Machine-learning estimates, not calculations

- Si, diffusion of interstitial Ni, charge state +1: ML-estimated DFT (r2SCAN) migration barrier 0.23 eV
- SiC (P63mc), Zr migration by the vacancy mechanism, 4H, on C's site, paired with a vacancy of C, charge +4: ML-DFT (r2SCAN) migration barrier 4.79 eV
- baddeleyite-type HfO2, P_O-Al_Hf: ML-estimated hybrid DFT (HSE06) (remark: shallow levels aren't counted) transition level (-2/+2) above Ev 3.01 eV
- monoclinic ZrO2, Mo_Zr-B_Zr: surrogate hybrid DFT (HSE06) (remark: shallow levels aren't counted) triple acceptor level (-3/-2) below Ec 0.15 eV
- corundum (Al2O3), Sc_Al-C_O: ML-predicted hybrid DFT (HSE06) E_bind ((C_O–Sc_Al)[-1] formed from C_O[-1] + Sc_Al[0], positive = bound) 0.21 eV
- α-quartz SiO2 (P3221), Zn on Si's site next to Zn on Si's site: ML-predicted hybrid DFT (HSE06) E_bind (Fermi energy at the conduction band edge, positive = bound) -2.57 eV
- rutile SnO2 (P42/mnm), Cd on Sn's site next to Zr on Sn's site: surrogate hybrid DFT (HSE06) (remark: shallow levels aren't counted) donor level (0/+1) above Ev 0.33 eV
- YOF (R-3m), diffusion of interstitial S, rhombohedral, charge state +2: ML-predicted hybrid DFT (HSE06) migration barrier 1.57 eV
- zinc oxide (ZnO), Zn_i-Ti_Zn: ML-predicted hybrid DFT (HSE06) (remark: shallow levels aren't counted) transition level (+3/+4) above Ev 1.42 eV
- cubic diamond (C), substitutional vanadium adjacent to substitutional Ge: ML-predicted hybrid DFT (HSE06) (remark: shallow levels aren't counted) donor level (0/+1) above Ev 2.66 eV
- indium phosphide (InP), P_In-Na_In: surrogate hybrid DFT (HSE06) (remark: shallow levels aren't counted) donor level (0/+1) above Ev 0.05 eV
- anatase TiO2 (I41/amd), Na on Ti's site next to Zr on Ti's site: ML-hybrid DFT (HSE06) (remark: shallow levels aren't counted) acceptor level (-1/0) above Ev 1.15 eV